Estimates for ideal, clean interfaces

1. fcc Pt(100)/chalcopyrite AgAlTe₂(103) stack: ML-predicted r2SCAN+rVV10 (remark: this method failed a lab check: work of separation) interface separation energy 3.07 J/m^2
2. orthorhombic Nb₂B₃(010)/rutile RuO₂(101) stack: ML-predicted r2SCAN+rVV10 interface separation energy 4.33 J/m^2
3. Re(0001) on top of InTaO₄(010): ML-predicted r2SCAN+rVV10 (remark: this method failed a lab check: a work of adhesion's change between two substrates) work of interfacial separation per unit area 1.89 J/m^2
4. rhombohedral Ni₃S₂(01-12)/rock-salt TbAs(100) stack: ML-predicted r2SCAN+rVV10 interface separation energy 1.83 J/m^2